Rough figures, taken from calculations and perturbed at random

Task: estimate the approximate HSE06 result for a defect pair of substitutional strontium on the hafnium site and substitutional tantalum on the hafnium site (Sr_Hf–Ta_Hf) in hafnium dioxide (Pca21) (remark: the host may rearrange around Sr_Hf–Ta_Hf(+1)).
Answer: binding energy (positive if they attract) (Sr_Hf(0) + Ta_Hf(+1) → Sr_Hf–Ta_Hf(+1)) 0.39 eV

Q: What does approximate HSE06 give for a defect pair of substitutional carbon on the oxygen site and a vacancy on the oxygen sublattice (C_O–V_O) in bixbyite indium sesquioxide (remark: C_O–v_O(+6) may not be converged; the host may rearrange around C_O–v_O(+4))?
A: The transition level above valence band (+6/+4) is 1.62 eV.

Task: estimate the approximate HSE06 result for a defect pair of substitutional nitrogen on the selenium site and a vacancy on the selenium sublattice (N_Se–V_Se) in 2H-tungsten(IV) selenide (remark: N_Se–v_Se(-2) has its parts in two layers).
Answer: binding energy (positive if they attract) (N_Se(-1) + v_Se(-1) → N_Se–v_Se(-2)) 0 eV

Q: What does approximate HSE06 give for a defect pair of a gold substitutional and the chromium interstitial (Au_Si–Cr_i) in c-elemental silicon?
A: The binding energy (positive if they attract) (Au_Si(-1) + Cr_i(0) → Au_Si–Cr_i(-1)) is 1.6 eV.

Q: What does approximate HSE06 give for C on Al's site next to Ga on Al's site in α-Al2O3 (R-3c) (remark: C_Al–Ga_Al(-5) can rearrange into a lower defect; C_Al–Ga_Al(-5) has rearranged away from the named sites; the host may rearrange around C_Al–Ga_Al(-5); some electrons of C_Al–Ga_Al(-5) may be the host's own; C_Al–Ga_Al(-5) may not be converged; the host may rearrange around C_Al(-3); some electrons of Ga_Al(-2) may be the host's own)?
A: The binding energy (positive if they attract) (C_Al(-3) + Ga_Al(-2) → C_Al–Ga_Al(-5)) is 1.83 eV.

Q: What does approximate r²SCAN give for S_i diffusion in diamond-cubic carbon (Fd-3m) (q=0)?
A: The migration barrier (in all three dimensions) is 3.76 eV.

Q: What does approximate HSE06 give for a defect pair of substitutional phosphorus on the nitrogen site and substitutional silicon on the gallium site (P_N–Si_Ga) in hexagonal gallium mononitride?
A: The binding energy (positive if they attract) (Fermi level at the valence band's top) is 0.1 eV.

Q: What does approximate HSE06 give for Li on Al's site next to Sc on Al's site in wurtzite AlN (P63mc)?
A: The binding energy (positive if they attract) (Li_Al(-1) + Sc_Al(0) → Li_Al–Sc_Al(-1)) is -0.24 eV.

Task: estimate the approximate HSE06 result for a defect pair of substitutional fluorine on the oxygen site and substitutional lanthanum on the zirconium site (F_O–La_Zr) in hafnium zirconate (Pc) (ordered alloy phase) (remark: F_O–La_Zr(-2) has rearranged away from the named sites; the host may rearrange around F_O–La_Zr(-2)).
Answer: binding energy (positive if they attract) (F_O(-1) + La_Zr(-1) → F_O–La_Zr(-2)) 1.16 eV

Task: estimate the approximate HSE06 result for Ca on Ga's site next to Si on Ga's site in β-Ga2O3 (C2/m).
Answer: transition level above valence band (+1/0) 0.25 eV

Task: estimate the approximate HSE06 result for B on Si's site next to Sc on Si's site in 4H-SiC (P63mc) (remark: at or just beyond a band edge in HSE06).
Answer: transition level below conduction band (+1/0) 3.16 eV

Q: What does approximate HSE06 give for a defect pair of a vacancy on the boron sublattice and a vacancy on the nitrogen sublattice (V_B–V_N) in boron nitride (F-43m) (remark: v_N can rearrange into a lower defect)?
A: The binding energy (positive if they attract) (between neutral defects) is 5.64 eV.

Q: What does approximate HSE06 give for C on Si's site next to P on Si's site in alpha-quartz SiO2 (P3221) (remark: the host may rearrange around C_Si–P_Si(-1))?
A: The transition level above valence band (+1/-1) is 5.2 eV.

Q: What does approximate HSE06 give for a defect pair of substitutional germanium on the zirconium site and substitutional strontium on the zirconium site (Ge_Zr–Sr_Zr) in monoclinic zirconium oxide (P21/c) (remark: the host may rearrange around Ge_Zr–Sr_Zr(+1); a lower state of Ge_Zr–Sr_Zr(+1) may be missing; the host may rearrange around Ge_Zr–Sr_Zr(0))?
A: The transition level above valence band (+1/0) is 0.72 eV.

Q: What does approximate HSE06 give for a defect pair of substitutional aluminum on the lanthanum site and substitutional hafnium on the lanthanum site (Al_La–Hf_La) in hexagonal lanthanum(III) oxide (P-3m1) (remark: a level of Hf_La(0) may be missing)?
A: The binding energy (positive if they attract) (between neutral defects) is 0.36 eV.

Task: estimate the approximate HSE06 result for a defect pair of substitutional cadmium on the indium site and substitutional cadmium on the indium site (Cd_In–Cd_In) in zinc-blende indium monophosphide.
Answer: binding energy (positive if they attract) (Cd_In(-1) + Cd_In(-1) → Cd_In–Cd_In(-2)) -0.3 eV

Q: What does approximate HSE06 give for C on N's site next to Mg on Si's site in beta-Si3N4 (P63/m) (remark: C_N–Mg_Si can rearrange into a lower defect)?
A: The transition level above valence band (+2/+1) is 0.29 eV.

Task: estimate the approximate HSE06 result for Sr on La's site next to a vacancy of O in rhombohedral LaAlO3 (R-3c).
Answer: transition level above valence band (0/-1) 4.27 eV

Task: estimate the approximate HSE06 result for a defect pair of substitutional selenium on the arsenic site and substitutional tin on the gallium site (Se_As–Sn_Ga) in zinc-blende gallium monoarsenide (F-43m).
Answer: binding energy (positive if they attract) (Fermi level at the valence band's top) -0.55 eV

Q: What does approximate HSE06 give for a defect pair of an aluminum substitutional and a gallium substitutional (Al_Ge–Ga_Ge) in alpha-germanium?
A: The binding energy (positive if they attract) (Al_Ge(-1) + Ga_Ge(-1) → Al_Ge–Ga_Ge(-2)) is -0.64 eV.

Q: What does approximate HSE06 give for a defect pair of substitutional titanium on the hafnium site and a vacancy on the oxygen sublattice (Ti_Hf–V_O) in hafnium(IV) silicate (I41/amd)?
A: The binding energy (positive if they attract) (Ti_Hf(0) + v_O(+2) → Ti_Hf–v_O(+2)) is 0.59 eV.